Calculated results with some random noise added

approximate DFT (r2SCAN) predicts that Pd_i migration in rhombohedral TaLiO3 (space group R3c, no. 161) (net charge 0) (remark: In r2SCAN a form with the displaced host atom further from the guest, or the host further rearranged, lies up to 0.4 eV below the lowest compact form) has an Em in the (0 0 1) plane of 0.69 eV.
approximate hybrid DFT (HSE06) gives Ta migration by the interstitial mechanism in InGaZnO4 (space group P2/m) (ordered crystalline, charge +5) (remark: The r2SCAN search in the smaller supercell gave a path whose top lies 0.4 eV above this path's highest saddle in that same cell; In r2SCAN a form with the displaced host atom further from the guest, or the host further rearranged, lies up to 1.2 eV below the lowest compact form) an E_mig along [0 1 0] of 2.19 eV.
approximate DFT (r2SCAN) gives Be_i migration in 4H-SiC (space group P6_3mc, no. 186) (doubly positive) an Em in the (0 0 1) plane of 2.16 eV.
approximate hybrid DFT (HSE06) gives Zr migration by the interstitial mechanism in BAs (space group F-43m) (zinc-blende, charge 0) a ΔEm for 3D migration of 2.01 eV.